{"formula": "ordered Al2Sn0.5Si0.5", "sg": "P4/mcc, #124", "xc": "ML-r2SCAN", "enthalpy of formation [eV per atom]": 0.19}